Estimates from a network trained on simulations for real and hypothetical materials (not simulated directly).

Calculations on barium selenite (BaSeO3) [No. 62] with ML-r²SCAN yield a r²SCAN bandgap excluding SOC of 4.45 eV.
Calculations on Mg2SnSiP4 [I4/mmm] with ML-r²SCAN yield a r²SCAN bandgap excluding SOC of 0.79 eV.
Calculations on Ag2BaGeSeS3 [No. 1] with ML-r²SCAN yield a r²SCAN bandgap excluding SOC of 0.83 eV.
Calculations on SrRaGeSe4 [No. 11] with ML-r²SCAN yield a r²SCAN bandgap excluding SOC of 1.96 eV.
With ML-r²SCAN, we obtain for AlRbAs2O7 [No. 2] a r²SCAN bandgap excluding SOC of 4.23 eV.
With ML-r²SCAN, we obtain for N10H12Br2O4 [No. 14] a r²SCAN bandgap excluding SOC of 4.38 eV.
With ML-r²SCAN, we obtain for Sr10As5Br4Cl [No. 166] a r²SCAN bandgap excluding SOC of 1.71 eV.
Calculations on Al4Ca3O9 [No. 35] with ML-r²SCAN yield a r²SCAN bandgap excluding SOC of 4.73 eV.
With ML-r²SCAN, we obtain for NaGe2Br5 [No. 15] a r²SCAN bandgap excluding SOC of 2.56 eV.
With ML-r²SCAN, we obtain for H22C20N5ClO12 [No. 14] a r²SCAN bandgap excluding SOC of 2.19 eV.
Calculations on C6H16F2N2O6SZr [P-1] with ML-r²SCAN yield a r²SCAN bandgap excluding SOC of 4.97 eV.
Calculations on niobia (Nb2O5) [No. 59] with ML-r²SCAN yield a r²SCAN bandgap excluding SOC of 2.58 eV.
With ML-r²SCAN, we obtain for K2NaH2IO6·4H2O [P-1] a r²SCAN bandgap excluding SOC of 3.41 eV.
With ML-r²SCAN, we obtain for Ga3NaSb2Te2 [No. 173] a r²SCAN bandgap excluding SOC of 0.65 eV.
With ML-r²SCAN, we obtain for ScTlLi2S4 [No. 82] a r²SCAN bandgap excluding SOC of 2.41 eV.
Calculations on SrHfBiP3O12 [P3] with ML-r²SCAN yield a r²SCAN bandgap excluding SOC of 4.62 eV.
With ML-r²SCAN, we obtain for CuCaSbSe3 [No. 11] a r²SCAN bandgap excluding SOC of 0.93 eV.
With ML-r²SCAN, we obtain for KSrP3O9 [Pbca] a r²SCAN bandgap excluding SOC of 6.25 eV.
With ML-r²SCAN, we obtain for LaSc2H3O6 [Cmc21] a r²SCAN bandgap excluding SOC of 4.34 eV.
With ML-r²SCAN, we obtain for GeTe3Mo3PbO16 [No. 5] a r²SCAN bandgap excluding SOC of 2.63 eV.
With ML-r²SCAN, we obtain for Sn2K9Br3O7 [No. 221] a r²SCAN bandgap excluding SOC of 2.72 eV.
Calculations on AgBiCuF6 [Pbca] with ML-r²SCAN yield a r²SCAN bandgap excluding SOC of 1.40 eV.
With ML-r²SCAN, we obtain for WCs2Br2F4 [No. 139] a r²SCAN bandgap excluding SOC of 1.61 eV.
With ML-r²SCAN, we obtain for Al2CaTe4 [No. 227] a r²SCAN bandgap excluding SOC of 1.39 eV.